Sr2GeSiAs4 (I-4) | ML-r²SCAN | isotopically pure average lattice thermal conductivity at 300 K (r2SCAN, BTE) 0.73 W/m·K
SnGeSeTe (R3m) | ML-r2SCAN+rVV10 | isotopically pure average lattice thermal conductivity at 300 K (r2SCAN, BTE) 2.15 W/m·K